NdCu2Ni in R-3m; ML-r²SCAN (remark: 4f levels left out); predicted band gap: 0.0 eV